Estimated by a model fitted to DFT

ML-HSE06 predicts that a Cr atom at an interstitial site beside a V_C vacancy in 4H-SiC has a complex binding energy, v_C(0) + Cr_i(+1) → v_C–Cr_i(+1) of 2.9 eV. ML-estimated HSE06 gives Co interstitial in the +1 charge state in GeO2 (rutile) a kinetic barrier to long-range diffusion of 0.54 eV. ML-estimated HSE06 predicts that N on O's site next to interstitial Mn in monoclinic Ga2O3 has a neutral binding energy of 1.98 eV. ML-predicted HSE06 hybrid DFT gives a defect pair of an In substitutional and a vanadium substitutional in cubic diamond (carbon) a binding energy Eb (positive = bound) for (In_C-vanadium_C)⁻¹ from In_C⁻¹ + vanadium_C⁰ of 0.46 eV. surrogate HSE06 gives the first-neighbour pair formed by a single Se atom replacing O and a single C atom replacing O in HfZrO4 (space group Pc) (an ordered alloy) a binding energy, neutral complex from neutral partners of 1.45 eV. ML-estimated HSE06 predicts that the La_Be substitutional defect as a nearest neighbour of the Ga_Be substitutional defect in wurtzite BeO (space group P63mc) has a fixed-charge binding energy for Ga_Be(-1) + La_Be(-1) → Ga_Be–La_Be(-2) of 1.61 eV. ML-estimated r2SCAN gives Al_int carrying total charge +1 in ZrO2 (monoclinic) a migration enthalpy of 2.46 eV. estimated HSE06 predicts that Ga on P's site next to interstitial H in zinc-blende InP (space group F-43m) (remark: shallow levels aren't counted) has a thermodynamic 0/-1 level above the valence band of 0.76 eV. ML-predicted r2SCAN predicts that Cl_Mo bound to a nearest-neighbour Mo vacancy in Mo (space group Im-3m) (bcc) has a migration barrier of 1.4 eV. estimated HSE06 gives a complex of Si on the N sublattice and the Fe_i defect at nearest-neighbour separation in β-Si3N4 (remark: shallow levels aren't counted) a transition level below conduction band (+2/+1) of 3.62 eV. estimated HSE06 gives Mo on Al's site next to Te on O's site in α-Al2O3 an energy gain upon Mo_Al(-2) + Te_O(0) + e⁻ → Mo_Al–Te_O(-3) of 1.27 eV. surrogate HSE06 predicts that a single Re atom replacing Ga in the first coordination shell of Li substituting for Ga in wurtzite GaN has a defect-pair binding energy for Li_Ga(-1) + Re_Ga(+2) → Li_Ga–Re_Ga(+1) of 2.3 eV. estimated r2SCAN predicts that Pd interstitial in charge state +4 in hafnon, HfSiO4 has a diffusion barrier of 1.21 eV. ML-estimated r2SCAN predicts that S(i) in charge state -2 in Sc2O3 (bixbyite) has a migration enthalpy of 1.85 eV. surrogate r2SCAN gives substitutional P on the Se sublattice diffusing with a Se vacancy in the +1 charge state in ZnSe (zinc-blende) a hopping barrier for long-range diffusion of 1.7 eV. ML-HSE06 predicts that the first-neighbour pair formed by the Sn_Y substitutional defect and a single O vacancy in bixbyite Y2O3 has a binding energy of the -1 complex of 1.25 eV. ML-HSE06 predicts that Li occupying one B site next to a vacancy left by a missing B atom in cubic BN (remark: shallow levels aren't counted) has a transition level for 0/-1 relative to the VBM of 1.6 eV. ML-estimated HSE06 predicts that the As_N-Li_i complex in wurtzite AlN (remark: shallow levels aren't counted) has a +3/+2 charge-state transition energy above the VBM of 0.27 eV. surrogate HSE06 predicts that Hf replacing an In atom paired with Li in place of one In atom in InGaZnO4 (space group P2/m) (an ordered alloy) has a binding energy of the complex formed via Hf_In(+1) + Li_In(0) → Hf_In–Li_In(+1) of 0.27 eV. surrogate HSE06 gives the As_In-W_In pair in bixbyite In2O3 (space group Ia-3) a charge-neutral pair binding energy of 0.66 eV. estimated HSE06 predicts that the 0 state of substitutional N on the O sublattice diffusing with a O vacancy in HfO2 (polar orthorhombic) has an activation energy for migration of 2.18 eV. ML-predicted r2SCAN gives the +2 state of the interstitial Mn atom in YOF (space group R-3m) (rhombohedral) a migration enthalpy of 2.07 eV. ML-estimated HSE06 gives the Sc_Si-Ni_i pair in silicon (remark: shallow levels aren't counted) a transition level above valence band (0/-1) of 0.71 eV. ML-estimated HSE06 predicts that the Mn_Cd-C_i complex in zinc-blende CdTe (space group F-43m) (remark: shallow levels aren't counted) has a ε(+2/+1) − E_V of 0.26 eV.